Values estimated by a neural network for real and hypothetical materials (not simulated directly).

LiMnO(VO4) [P-1]
functional: ML-DFT-HSE06
estimated band gap: 2.92 eV

CaScIn7Sn7As8S8 [P3m1]
functional: ML-DFT-HSE06
estimated band gap: 0.67 eV

Lu4O4Te3 [Amm2]
functional: ML-DFT-HSE06
estimated band gap: 0.71 eV

Cu3Zn2SnO6 [C2/m]
functional: ML-DFT-HSE06
estimated band gap: 1.03 eV

NaCu6Se4 [Pbam]
functional: ML-DFT-HSE06
estimated band gap: 0.00 eV

Mn6Te3H3Br2Cl [I4mm]
functional: ML-DFT-HSE06
estimated band gap: 2.07 eV

Ba6Bi2Pb3Se12 [Cc]
functional: ML-DD-r2SCANH with spin-orbit coupling
estimated band gap: 1.71 eV

Li3LuAt6 [C2/m]
functional: ML-HSE06+D3
estimated band gap: 3.51 eV